Estimates for ideal, clean interfaces

Crystal & Functional & Work of separation [J/m²] \\
\hline
C2/m TaSb2 (10-1) on Pm-3m NdHg (111) & ML-predicted r²SCAN+rVV10 & 2.02 \\
Pna21 MgGeN2(010) on P-3m1 Cs2PtC2(10-10) & ML-predicted r²SCAN+rVV10 & 0.51 \\
Pbcn Mo2C (101) on P-3m1 Zr5Te6 (10-10) & ML-predicted r²SCAN+rVV10 & 2.72 \\
F-43m AlSb (110) on Fd-3m La2Hf2O7 (110) & ML-predicted r²SCAN+rVV10 & 0.85 \\